Estimates, from a fitted model

# ML-estimated volume per atom V₀ [Å³]; ML-estimated bulk modulus K [gigapascals]
Ba₂CuO₂F₂ is 16.4 78
VNa10TeAg3O11 is 15.0 46.2
Ca2ScAl2FeO8 is 11.9 137
KV₃S₂O₁₂ is 12.8 45.4
LiMn2Sn is 16.3 57
Rb₂HfMg₃F₁₂ is 13.9 61
Na₆HS₂ClO₈ is 13.6 39.2
Sr(Cu3Se4)2 is 21 62
Rb6LaErTi2O10 is 18.9 57
Tm₂Sb₃Cl₁₁O₅ is 25 18.9
GaAs₂I₉ is 41 9.7
trigonal CdGe₃Rh₁₀ [P3̄m1] is 14.4 208
SrCaCeBiO6 is 14.7 116
YSnPt₂ is 19.8 136
TlPNaSe₃ is 27 21.8
K3Sn18O5 is 26 38.5